Estimates for ideal, clean interfaces

When F-43m InP(100) on P4/nmm ThOS(001) is calculated with surrogate r²SCAN+rVV10, the work of separation is 0.79 J/m².
When F-43m AlP (110) grown on Pnma LaGaO3 (100) is calculated with surrogate r²SCAN+rVV10, the work of separation is 2.11 J/m².